Estimated by a model fitted to DFT

* rutile SnO2, single As atom replacing O and a single K atom replacing Sn on neighbouring sites: surrogate HSE06 (remark: shallow levels aren't counted) transition level above valence band (0/-1) 2.47 eV
* monoclinic HfO2, nearest-neighbor pair of a Mo_Hf substitution and boron in place of one hafnium atom: estimated HSE06 energy released by the reaction B_Hf(+1) + Mo_Hf(+2) → B_Hf–Mo_Hf(+3) 0.22 eV
* monoclinic ZrO2 (space group P21/c), In on Zr's site next to interstitial vanadium (V, which isn't a vacancy): ML-hybrid DFT (HSE06) pair binding energy for neutral pair from neutral constituents (> 0 is attractive) 3.96 eV
* c-BN, Al on B's site next to W on B's site: estimated HSE06 (remark: shallow levels aren't counted) transition level for +1/0 relative to the VBM 4.22 eV
* rock-salt MgO, B_Mg-Fe_i pair: surrogate HSE06 (remark: shallow levels aren't counted) thermodynamic charge transition level (+4/+3) from the valence band 0.88 eV
* zinc-blende InP (space group F-43m), Ga_P-Hf_In complex: estimated HSE06 pair binding energy (Ga_P(-2) + Hf_In(+1) → Ga_P–Hf_In(-1)) 0.83 eV
* hafnon (HfSiO4), nearest-neighbor pair of a F_i interstitial and a Cl atom at an interstitial site: ML-predicted HSE06 (remark: shallow levels aren't counted) transition level above valence band (-1/-2) 4.29 eV
* bixbyite In2O3 (space group Ia-3), nearest-neighbour pair of Sr substituting for In and an extra H atom between lattice sites: ML-predicted HSE06 complex binding energy for total charge +1 0.44 eV
* diamond-cubic Ge (space group Fd-3m), interstitial C next to interstitial Na: estimated HSE06 binding energy for C_i(-1) + Na_i(+1) → C_i–Na_i(0) 0.84 eV
* crystalline InGaZnO4, with Ga and Zn ordered in rows, Be on In's site next to Ti on In's site: ML-estimated HSE06 (remark: shallow levels aren't counted) (+1/0) level measured from the valence band maximum 0.49 eV
* WS2, interstitial Zr atoms in charge state +1, bulk 2H: surrogate r2SCAN hopping barrier for long-range diffusion 1.72 eV
* 2H-MoS2 (space group P63/mmc), single F atom replacing S next to the Na interstitial: ML-predicted HSE06 (remark: shallow levels aren't counted) +1/0 level, VBM-referenced 0.73 eV
* GaP, Sr_int, q = +2, zinc-blende: ML-estimated HSE06 activation energy for migration 1.5 eV
* zinc-blende GaAs, nearest-neighbour configuration of Sn at a site normally held by Ga and a single Li interstitial: surrogate HSE06 binding energy (attraction positive) for Sn_Ga(+1) + Li_i(+1) + 2 e⁻ → Sn_Ga–Li_i(0) -0.05 eV
* cuprite Cu2O, substitutional Hf on the Cu sublattice paired with a Sb atom occupying a Cu site: estimated HSE06 fixed-charge binding energy for Hf_Cu(+1) + Sb_Cu(0) → Hf_Cu–Sb_Cu(+1) 0.43 eV
* wurtzite ZnO, Ta on Zn's site next to interstitial K: surrogate HSE06 pair binding energy at total charge +4 -1.3 eV